formula, method, interface energy E_int [J m⁻²]
IrGa on CdSe(000-1), ML-DFT-r2SCAN, 0.7
PtGe2 on N-terminated diamond(001), ML-DFT-r2SCAN, 3.7